Surrogate-model predictions

According to ML-r2SCAN+rVV10, the OsB2(210)–TiAl(101) interface (remark: this method has passed no lab check, and failed one on pairs that react) has a work of separation of 3.95 J/m².

At the ML-r2SCAN+rVV10 level, a SnF3(111)/SiC(111)A (F-43m) junction shows a work of separation of 3.29 J/m².

At the ML-r2SCAN+rVV10 level, a hexagonal C(0001)/cubic HfO2(111) junction (remark: this method failed a lab check: work of separation) shows a work of separation of 0.37 J/m².

According to ML-r2SCAN+rVV10, a VTc(110)/As2Se3(010) junction (remark: this method failed a lab check: work of separation) has a work of separation of 2.41 J/m².